Surrogate-model predictions

Q: What does ML-r2SCAN+rVV10 give for ScB12(100) on a ferroelectric orthorhombic ZrO2(100) substrate (remark: this method failed a lab check: work of separation)?
A: The work of separation per unit area is 2.4 J m⁻².

Q: What does ML-r2SCAN+rVV10 give for β-W(111) on a PtTe(0001) substrate?
A: The work of separation per unit area is 3 J m⁻².

Q: What does ML-r2SCAN+rVV10 give for WO3(001) on a Cu2HgSiTe4(001) substrate?
A: The work of separation per unit area is 0.3 J m⁻².

Q: What does ML-r2SCAN+rVV10 give for R-3 MgPSe3(0001) on P63/mmc K3P(10-10)?
A: The work of separation per unit area is 0.4 J m⁻².

Task: estimate the ML-r2SCAN+rVV10 result for Pm-3n Nb3Au(100) on P-3m1 Tm2O2S(01-11) (remark: this method failed a lab check: work of separation).
Answer: work of separation per unit area 2.1 J m⁻²

Task: estimate the ML-r2SCAN+rVV10 result for TaN(11-20) [P-6m2] on a NdB6(111) substrate.
Answer: work of separation per unit area 3.1 J m⁻²

Q: What does ML-r2SCAN+rVV10 give for C2/m NbAs2(001) on P21/m V2O5(001) (remark: this method failed a lab check: work of separation)?
A: The work of separation per unit area is 2.1 J m⁻².

Task: estimate the ML-r2SCAN+rVV10 result for NbP(001) on a ZrIr3(111) substrate.
Answer: work of separation per unit area 4.9 J m⁻²